Machine-learning estimates, not calculations

estimated r2SCAN+rVV10 predicts that TaN(101̄0) [P6̄2m] on top of antifluorite K₂S(111) (remark: this method failed a lab check: work of separation) has a W_sep of 1 J/m².
estimated r2SCAN+rVV10 predicts that Fm-3m Ag(110) on Fm-3m KH(100) (remark: this method failed a lab check: work of separation) has a W_sep of 0.69 J/m².
estimated r2SCAN+rVV10 gives hexagonal Pd₂Si(0001) on top of hexagonal Sr(0001) a W_sep of 2.11 J/m².
estimated r2SCAN+rVV10 gives V(110) on MoC(101̄1) (remark: this method has passed no lab check, and failed one on pairs that react) a W_sep of 5.15 J/m².